amorphous Nb79B11La10 oxynitride with 53% N | ML-r2SCAN with HSE06's shift (remark: a learned potential made the glass; this method failed a lab check) | predicted Tauc gap 2.95 eV
LiYCr2O8 (#119) | ML-r2SCAN | r2SCAN high-frequency relative permittivity 3.93
Sn (I41/amd), dilute Ta solute | ML-r2SCAN | enthalpy of solution from the pure element 2.21 eV
Sc2HfNi3 (#65), Sc–Ni antisite pair, charge: 0 | ML-r2SCAN | energy cost of swapping two nearby atoms 1.95 eV